Q: What does ML-r2SCAN+rVV10 with HSE06 band edges give for monoclinic AlNbO4(110) on an orthorhombic Ag2O3(110) substrate?
A: The valence offset (film less substrate) is -0.27 eV.

Task: estimate the ML-DFT-r2SCAN result for Cr2RhPd9 (space group P4/mmm).
Answer: predicted band gap 0.00 eV

Q: What does ML-DFT-r2SCAN give for the a-SiO2/a-HfO2 interface with Ba–Pm oxide interlayer (cation ratio 75:25) (remark: a learned potential made the glass; this method failed a lab check; the HfO2 is largely crystalline)?
A: The threshold shift is -1.193 V.

Q: What does ML-DFT-r2SCAN give for BaLaZn3GaO7 (space group P21/c)?
A: The bulk modulus is 103 GPa.

Q: What does ML-DD-RSH-CAM give for Sn on P's site in Be2SnGeP4 (space group Pmn21) (remark: further charges may be stable)?
A: The transition level above valence band (0/-1) is 0.76 eV.

Q: What does ML-r2SCAN+rVV10 give for the In(101)–monolayer InSe interface?
A: The unrelaxed work of separation is 0.35 J/m².

Task: estimate the ML-DFT-r2SCAN result for SrSnGe3TeO11 (space group C2/c).
Answer: electronic permittivity by r2SCAN 3.64

Q: What does ML-r2SCAN with HSE06 band edges give for La on Sc's site in Ba3Sc4O9 (space group R-3m) (remark: further charges may be stable)?
A: The transition level above valence band (0/-1) is 4.62 eV.

Q: What does ML-DD-RSH-CAM give for a strontium substitutional on silver in Ag2HfO3 (space group P212121) (remark: further charges may be stable)?
A: The transition level above valence band (+1/0) is 3.04 eV.

Q: What does ML-DFT-r2SCAN give for the AuAl2/AlGaN2(0001) contact?
A: The interface energy is 1.07 J/m².

Q: What does ML-DFT-r2SCAN give for the (10-11) surface plane of Mg13Ga2IrO19 (space group P63/mmc)?
A: The adsorption energy of CO by r2SCAN is -1.35 eV.

Task: estimate the ML model of a dielectric-dependent hybrid+SOC result for the interface of β-Ga1.5Al0.5O3 with β-Al1.25In0.5Ga0.25O3 on β-Ga2O3(001) (remark: this method failed a lab check).
Answer: electron barrier from the first layer into the second 0.07 eV

Task: estimate the ML-r2SCAN+rVV10 result for the (01-12) surface plane of boron phosphide (space group R-3m).
Answer: ionization potential 5.41 eV

Q: What does ML-r2SCAN with HSE06 band edges give for C on As's site in AgGa2AsS2 (space group I-4m2) (remark: further charges may be stable)?
A: The transition level above valence band (0/-1) is 0.08 eV.

Task: estimate the ML-r2SCAN+rVV10 result for trigonal HfS2(0001) grown on cubic Bi4Si3O12(100) (remark: this method failed a lab check).
Answer: work of separation 0.28 J/m²

Task: estimate the ML-DFT-r2SCAN result for the (211) surface of LaNiCo (space group Imma).
Answer: adsorption energy of F by r2SCAN -2.67 eV

Q: What does ML-r2SCAN+rVV10 give for C24H32AlN2O10 (space group P21)?
A: The mean electron effective mass is 15.8 electron masses.

Q: What does ML-r2SCAN with hybrid band edges give for an a-Al0.5Sn0.5S1.5N0.17/GaN stack (remark: a learned potential made the glass; this method failed a lab check)?
A: The electron barrier is 0.96 eV.

Q: What does an ML model of a learned potential give for Ge–As–Te–Se glass (27 at.% Ge, 21 at.% As, 12 at.% Te and 40 at.% Se)?
A: The density is 4.51 g/cm³.

Q: What does ML-r2SCANh give for YScNpO6 (space group P-31c)?
A: The electronic permittivity is 4.32.

Task: estimate the ML-DFT-r2SCAN result for Co4Ir2PSi (space group P-4m2).
Answer: shear modulus 87 GPa

Q: What does ML-DFT-r2SCAN give for amorphous Au76Zr16Al8 oxynitride with 18% N (remark: a learned potential made the glass)?
A: The static dielectric constant is 17.1.

Task: estimate the ML-DFT-HSE06 result for Ca2Re3O8 (space group C2/m).
Answer: formation energy -2.00 eV per atom

Task: estimate the ML-r2SCAN+U and HSE06 result for ferric vanadate (space group C2/m).
Answer: static dielectric constant 22.8